- Si0.65625Ge0.34375/Al0.5625Ga0.4375As0.6875P0.125Sb0.1875 interface, (110) orientation, at the in-plane lattice constant of GaAs0.8125Sb0.1875: ML-HSE06 + spin-orbit coupling (remark: this method failed a lab check) electron barrier from the first layer into the second 0.60 eV
- In0.625Ga0.375As/In0.875Ga0.125P on In0.625Al0.375As(001): ML-HSE06 + spin-orbit coupling (remark: this method failed a lab check) electron barrier from the first layer into the second 0.41 eV
- GaAs0.375Sb0.625/Al0.6875Ga0.3125As0.5625Sb0.4375 interface, (001) orientation, at the in-plane lattice constant of In0.25Al0.75As: ML-HSE06 + spin-orbit coupling (remark: this method failed a lab check) electron barrier from the first layer into the second 0.20 eV
- In0.8125Al0.1875As0.5P0.5/In0.9375Al0.0625As interface, (110) orientation, at the in-plane lattice constant of Si0.75Ge0.25: ML-HSE06 + spin-orbit coupling (remark: this method failed a lab check) electron barrier from the first layer into the second -0.35 eV
- InP/InP0.8125Sb0.1875 on InP(001): ML-HSE06 + spin-orbit coupling (remark: this method failed a lab check) electron barrier from the first layer into the second -0.08 eV
- GaAs0.5P0.5/AlP interface, (001) orientation, at the in-plane lattice constant of AlP: ML-HSE06 + spin-orbit coupling (remark: this method failed a lab check) electron barrier from the first layer into the second -0.63 eV
- In0.125Ga0.875As/AlAs0.5Sb0.5 interface, (001) orientation, at the in-plane lattice constant of GaAs: ML-HSE06 + spin-orbit coupling (remark: this method failed a lab check) electron barrier from the first layer into the second 0.19 eV
- Hg0.6875Zn0.3125S0.5Te0.5/GaAs0.6875P0.3125 interface, (110) orientation, at the in-plane lattice constant of GaSb: ML-HSE06 + spin-orbit coupling (remark: this method failed a lab check) electron barrier from the first layer into the second 0.05 eV